Estimated by a model fitted to DFT

* monoclinic HfO2, complex of substitutional Ba on the Hf site and an extra O atom between lattice sites at nearest-neighbour separation: estimated HSE06 pair binding energy at total charge -2 0.97 eV